# Approximate values from a learned model for known or invented materials (not simulated directly)

According to ML-r²SCAN+rVV10, Ca₄Al₆O₁₃ (100) (I-43m) with a Co (0001) (P6₃/mmc) overlayer (remark: this method failed a lab check) has a W_sep of 0.80 J m⁻².